Estimates for ideal, clean interfaces

orthorhombic iron monoboride (110) deposited on α-Ta(110) | surrogate r2SCAN+rVV10 | interface separation energy: 4.27 J/m2
cubic Pd₁₃Te₃(100) deposited on cubic hafnium carbide (100) | surrogate r2SCAN+rVV10 | interface separation energy: 3.18 J/m2
trigonal titanium diselenide (0001) deposited on L-Mg₂NF(001) | surrogate r2SCAN+rVV10 (remark: this method failed a lab check: work of separation) | interface separation energy: 0.57 J/m2
hexagonal tungsten diboride (0001) deposited on tetragonal calcium molybdate (101) | surrogate r2SCAN+rVV10 (remark: this method failed a lab check: work of separation) | interface separation energy: 1.56 J/m2
pyrochlore bismuth iridate (111) deposited on tetragonal zirconia(101) | surrogate r2SCAN+rVV10 (remark: this method failed a lab check: work of separation) | interface separation energy: 2.43 J/m2
lead(111)/Sr-terminated strontium stannate (010) (orthorhombic perovskite structure) | surrogate r2SCAN+rVV10 (remark: this method failed a lab check: a work of adhesion's change between two substrates) | work of interfacial separation per unit area: 0.65 J/m2
Pnma Bi2S3(100) on Cmc21 Sr2Nb2O7(010) | surrogate r2SCAN+rVV10 | interface separation energy: 0.43 J/m2
tetragonal Ta₂Ni(101) deposited on monoclinic Ni₃Sn₄(001) | surrogate r2SCAN+rVV10 | interface separation energy: 3.5 J/m2